Surrogate-model predictions

Compound  Method  Work of separation per unit area [J m⁻²]
B2 ErMg(111)/hexagonal Ta₃AlC₂(0001) interface  estimated r²SCAN+rVV10  3.69